# Surrogate-model predictions for materials that may not exist (not first-principles results)

Crystal  Space group  Functional  Result
CsMgMnBr6  P1  ML-r²SCAN+U+rVV10  effective hole mass 4 m₀
C4H8MnO7  P-1  ML-r²SCAN+U+rVV10  effective hole mass 14 m₀
Ca3H5F  Cmcm  ML-DFT-r2SCAN  effective hole mass 0.7 m₀
MgTeO3·6H2O  R3  ML-r²SCAN+rVV10  effective hole mass 8 m₀
K3NpO2F5  C2/m  ML-DFT-r2SCAN  effective hole mass 48 m₀
CeBaTeO6  P-31c  ML-DFT-r2SCAN  effective hole mass 5 m₀
KYTi2O6  C2/c  ML-DFT-r2SCAN  effective hole mass 4 m₀
niobium(V) fluoride  C2/c  ML-r²SCAN+rVV10  effective hole mass 18 m₀
lutetium(III) phosphate  I41/amd  ML-DFT-r2SCAN  effective hole mass 3.0 m₀
Ca3ZnO4  P-43m  ML-DFT-r2SCAN  effective hole mass 4 m₀
Na7Tl3Se8  P-1  ML-r²SCAN+rVV10  effective hole mass 2.0 m₀
Al9Ga3Ge4Te8  P4/nmm  ML-HSE06 with spin–orbit coupling  effective hole mass 0.3 m₀
CaMnSe2  P-4m2  ML-r²SCAN+rVV10  effective hole mass 2.9 m₀
Ra2SrI6  C2/m  ML-r²SCAN+rVV10  effective hole mass 1.4 m₀
SrZr4N6  Cmcm  ML-DFT-r2SCAN  effective hole mass 1.5 m₀
cadmium(II) selenide  Pmmn  ML-r²SCAN+rVV10  effective hole mass 0.7 m₀
Pb3TiO8  P2/c  ML-r²SCAN+rVV10  effective hole mass 2.6 m₀
CuHgF4  P21/c  ML-DFT-r2SCAN  effective hole mass 8 m₀
KMnSbI6  P312  ML-r²SCAN+U+rVV10  effective hole mass 4 m₀
CsBaP  Pnma  ML-r²SCAN, without spin-orbit coupling, averaged at 300 K, over all directions  average effective mass of holes 1.5 m₀
Ba2CaGaB3O9  P21  ML-DFT-r2SCAN  effective hole mass 11 m₀
SmSnF7  P21/c  ML-DFT-r2SCAN  effective hole mass 25 m₀
Sr2BiNbO6  P4mm  ML-DFT-r2SCAN  effective hole mass 0.6 m₀
Si16H17NO3S  P-1  ML-r²SCAN+rVV10  effective hole mass 5 m₀